Estimated by a model fitted to DFT

{"formula": "Pd(100) (Fm-3m)/Ni3S2(10-11) (R32) interface", "xc": "ML-estimated r2SCAN+rVV10", "separation work [J/m²]": 2.82}
{"formula": "TaN(100) (Fm-3m)/LaGa2(0001) (P6/mmm) interface", "xc": "ML-estimated r2SCAN+rVV10", "separation work [J/m²]": 1.98}
{"formula": "Fe(110) (Im-3m)/TaB(111) (Cmcm) interface", "xc": "ML-estimated r2SCAN+rVV10", "separation work [J/m²]": 4.39}
{"formula": "Nb2C(201) (Pnma)/LaSn3(100) (Pm-3m) interface", "xc": "ML-estimated r2SCAN+rVV10", "separation work [J/m²]": 2.74}
{"formula": "Pm-3n V3Sn(100) on Pbcn W2C(111)", "xc": "ML-estimated r2SCAN+rVV10", "separation work [J/m²]": 4.68}
{"formula": "CoB(001) (Pnma)/MoO2(001) (P42/mnm) interface", "xc": "ML-estimated r2SCAN+rVV10", "separation work [J/m²]": 2.58}
{"formula": "YB12(100) (Fm-3m)/CaO(100) (Fm-3m) interface", "xc": "ML-estimated r2SCAN+rVV10", "remark": "this method failed a lab check: work of separation", "separation work [J/m²]": 0.95}
{"formula": "Al(111) on Sr-ended SrHfO3(010) (orthorhombic perovskite structure)", "xc": "ML-estimated r2SCAN+rVV10", "remark": "this method failed a lab check: a work of adhesion's change between two substrates", "ideal work of separation (W_sep) [J/m²]": 1.11}
{"formula": "Pm-3m ZrRu(111) on Fm-3m Th(110)", "xc": "ML-estimated r2SCAN+rVV10", "separation work [J/m²]": 4.12}
{"formula": "BP(110) (F-43m)/KMgH3(110) (Pm-3m) interface", "xc": "ML-estimated r2SCAN+rVV10", "separation work [J/m²]": 1.93}
{"formula": "RuO2(101) (P42/mnm)/SrAg5(10-10) (P6/mmm) interface", "xc": "ML-estimated r2SCAN+rVV10", "separation work [J/m²]": 2.32}
{"formula": "Im-3m Fe(110) on Pn-3m Cu2O(111)", "xc": "ML-estimated r2SCAN+rVV10", "remark": "this method failed a lab check: work of separation", "separation work [J/m²]": 2.41}
{"formula": "CoSi(111) (P213)/Tl(10-11) (P63/mmc) interface", "xc": "ML-estimated r2SCAN+rVV10", "separation work [J/m²]": 2.01}
{"formula": "ZrIr3(100) (Pm-3m)/Al(100) (Fm-3m) interface", "xc": "ML-estimated r2SCAN+rVV10", "separation work [J/m²]": 6.71}
{"formula": "Sn(100) (I41/amd)/Ca3GeO(110) (Imma) interface", "xc": "ML-estimated r2SCAN+rVV10", "remark": "this method failed a lab check: work of separation", "separation work [J/m²]": 1.39}
{"formula": "P6/mmm YGa2(10-11) on Cmc21 WP2(111)", "xc": "ML-estimated r2SCAN+rVV10", "separation work [J/m²]": 2.34}
{"formula": "film of Mo(110) on InTaO4(−111)", "xc": "ML-estimated r2SCAN+rVV10", "remark": "this method failed a lab check: a work of adhesion's change between two substrates", "ideal work of separation (W_sep) [J/m²]": 2.04}
{"formula": "VIr3(100) (Pm-3m)/Ti3AlC2(0001) (P63/mmc) interface", "xc": "ML-estimated r2SCAN+rVV10", "separation work [J/m²]": 6.26}
{"formula": "TeO2(100) (P41212)/SnSe2(0001) (P-3m1) interface", "xc": "ML-estimated r2SCAN+rVV10", "separation work [J/m²]": 0.21}
{"formula": "NiAl(110) (Pm-3m)/SrF2(111) (Fm-3m) interface", "xc": "ML-estimated r2SCAN+rVV10", "remark": "this method failed a lab check: work of separation", "separation work [J/m²]": 0.48}
{"formula": "Ir2Si(010) (Pnma)/ZnGa2S4(100) (I-4) interface", "xc": "ML-estimated r2SCAN+rVV10", "remark": "this method failed a lab check: work of separation", "separation work [J/m²]": 1.37}
{"formula": "ZnSiO3(100) (C2/c)/K3Bi(0001) (P63/mmc) interface", "xc": "ML-estimated r2SCAN+rVV10", "separation work [J/m²]": 1.49}
{"formula": "LuPd(111) (Pm-3m)/Pt3Te4(0001) (R-3m) interface", "xc": "ML-estimated r2SCAN+rVV10", "separation work [J/m²]": 1.71}
{"formula": "V3Ge(100) (Pm-3n)/Co2Si(001) (Pnma) interface", "xc": "ML-estimated r2SCAN+rVV10", "separation work [J/m²]": 4.43}